These calculated values have been blurred a little, so none is exact.

Evaluating the binding energy (positive if they attract) (between neutral defects) for the carbon self-interstitial paired with a boron dopant on a silicon site (C<sub>i</sub>–B<sub>Si</sub>) in 4H-SiC with approximate HSE06 gives 4.7 eV.
Note on AlP(110) (F-43m)/SiO<sub>2</sub>(100) (P4<sub>1</sub>2<sub>1</sub>2): conduction offset (film less substrate) with approximate r²SCAN+rVV10 with HSE06 band edges is -1.83 eV.
Method: approximate r2SCAN; property: solute-vacancy binding energy (positive if they attract); structure: diffusion of the Ga<sub>Ti</sub>-Va<sub>Ti</sub> complex in hcp Ti; value: 0.12 eV.
The hole barrier for the AuSn<sub>4</sub>(001) (Ccce)/TiO<sub>2</sub>(110) (P4<sub>2</sub>/mnm) interface (remark: this method failed a lab check: a barrier's change between two metals on one substrate), according to approximate r²SCAN+rVV10 with HSE06 band edges, is 3.4 eV.
